About these data: all values are estimated by a machine-learned model of the named method and are neither calculated nor measured. Some random noise has been added.

The ML-estimated r2SCAN prediction for the solute segregation energy (energy with the dopant at its preferred interface site less that with it in the semiconductor) of an interface between NbB and Si(001) containing Sb on a host lattice site (remark: an idealized interface) is -0.5 eV.
For reference, the ML-estimated r2SCAN segregation energy (final minus initial energy as the dopant leaves the semiconductor interior for the best interface site) for a substitutional Ga atom at the interface between Yb and SiGe(001) (remark: an idealized interface) is about -0.6 eV.
In ML-estimated r2SCAN, the segregation energy (energy change on moving the dopant from inside the semiconductor to its most stable interface site) associated with the Se-on-Si substitution at the interface that Si(111) forms with PdCu3 (remark: an idealized interface) is -1.4 eV.
Within ML-estimated r2SCAN, the interfacial segregation energy (energy at the preferred interface site, taking the semiconductor interior as zero) for C at an interstitial site at the buried interface of amorphous Al2Hf2O7-covered Si(001) (remark: an idealized interface; a learned potential made the glass) comes to -0.7 eV.
The predicted bulk-to-interface transfer energy (dopant energy at the best interface site minus that in the semiconductor) for a single Co interstitial at the boundary between Si(001) and a film of VGe2 (CrSi2 type) (remark: an idealized interface), using ML-estimated r2SCAN, is -2.1 eV.
Modelling the Zr2Si (relaxed from COD 2310931)/Si(111) heterointerface hosting interstitial Nb (remark: an idealized interface) with ML-estimated r2SCAN, one finds that the bulk-to-interface transfer energy (dopant energy at the best interface site minus that in the semiconductor) is about -2.0 eV.
Question: For one B atom in an interstitial position at the interface between amorphous Al2Mg2O5 and Si(001) (remark: an idealized interface; a learned potential made the glass), what is the segregation energy (negative when the best interface site is more stable than a site inside the semiconductor) in ML-estimated r2SCAN? Answer: -1.73 eV.
The ML-estimated r2SCAN result for the energy of segregation (dopant at the optimal interface site minus dopant in the semiconductor) of Fe at an interstitial site at the junction of Hf4CuSi4 and Si(110) (remark: an idealized interface) is -3.0 eV.
The ML-estimated r2SCAN segregation energy per dopant atom for interstitial Li placed at the LaGa2 (relaxed from COD 8101139)-on-Si(110) interface (remark: an idealized interface) is -0.83 eV.
Our ML-estimated r2SCAN estimate of the best-site segregation energy for a single H interstitial at the interface of Ge(110) with an overlayer of ZrSi2 (remark: an idealized interface) is about -1.5 eV.
For a system consisting of interstitial vanadium sitting between the Na film and the SiGe(110) surface (remark: an idealized interface), the ML-estimated r2SCAN solute segregation energy (energy with the dopant at its preferred interface site less that with it in the semiconductor) is about -1.6 eV.
